| Compound | Method | Remark | Mean bond length [Å] |
|---|---|---|---|
| amorphous 53.4In₂O₃-16.1Ga₂O₃-30.5ZnO (mol%) | ML-r2SCAN+rVV10 | a learned potential made the glass | 2.089 |